These calculated values have been blurred a little, so none is exact

compound & space group & case & theory & fixed-charge binding energy for C_O(+4) + Y_Hf(-1) → C_O–Y_Hf(+3) [eV] \\
\hline
monoclinic HfO2 & P21/c & C at a site normally held by O and substitutional Y on the Hf site on neighbouring sites & approximate HSE06 & 0.95 \\